Neural-network predictions for materials that may not exist (not simulated directly):

Task: estimate the ML model of a dielectric-dependent hybrid with spin–orbit coupling result for a β-Ga₁.₅Al₀.₅O₃/β-Al₁.₂₅In₀.₂₅Ga₀.₅O₃ heterostructure, (001) orientation, at the in-plane lattice constant of β-Al₀.₂₅Ga₁.₇₅O₃ (remark: this method failed a lab check).
Answer: electron barrier from β-Al₀.₅Ga₁.₅O₃ into β-Al₁.₂₅In₀.₂₅Ga₀.₅O₃ 0.27 eV

Q: What does ML-r2SCAN give for Ta10Al3In2B10Ru25 (space group P-3m1)?
A: The plasma frequency ω_p is 2.52 eV.

Q: What does ML-r2SCAN+rVV10 with HSE06 band edges give for P42/mnm TiO2(100) on Fd-3m Ge(100), fit 2?
A: The hole barrier from TiO₂ into Ge is -3.04 eV.

Q: What does ML-r2SCAN+rVV10 with HSE06 band edges give for CaCrO₄(101) deposited on VFeSb(110)?
A: The hole barrier from CaCrO₄ into VFeSb is -3.06 eV.

Task: estimate the ML-r2SCAN+rVV10 result for NdTe (space group Fm-3m) (remark: 4f levels left out).
Answer: estimated bandgap energy 0.00 eV

Task: estimate the ML-r2SCAN+rVV10 result for amorphous Al₄₅W₂₆S₂₉ (remark: a learned potential made the glass).
Answer: E-modulus 108 GPa

Q: What does ML-r2SCAN+rVV10 with HSE06 band edges give for TeO₂(101) covered by Pd(111)?
A: The electron Schottky barrier is 1.95 eV.

Q: What does ML-r2SCAN+rVV10 give for the rhombohedral InSe(0001)/ScAlN₂(110) [wurtzite (10-10)] interface (remark: this method failed a lab check)?
A: The work of separation is 0.46 J/m^2.